ML estimates for real and hypothetical materials (not simulated directly).

Sr6P3H2Cl (space group P-3m1, #164) was studied in ML-r2SCAN+rVV10, where its m_h* (ab plane) equals 3.11 m₀.
Within ML-r2SCAN+rVV10, AlGaSi2Ge2As2 (space group P3m1) is found to have a m_h* (ab plane) of 0.257 m₀.
Within ML-r2SCAN, Ni2In-type SrH2 is found to have a m_h* (ab plane) of 0.39 m₀.
Within ML-r2SCAN+rVV10, Mg5P2Te2 (space group P4_2/nmc, #137) is found to have a m_h* (ab plane) of 0.92 m₀.